Machine-learning estimates, not calculations

Formula & Space group & Case & Functional & Remark & Result \\
\hline
HfO2 & Pca21 & W on Hf's site next to interstitial O & ML-estimated HSE06 & shallow levels aren't counted & E(0/2+) - E_VBM 1.81 eV \\
α-aluminium oxide & R-3c & Li replacing Al complexed with N replacing O & ML-estimated HSE06 & shallow levels aren't counted & E(1-/0) - E_VBM 2.38 eV \\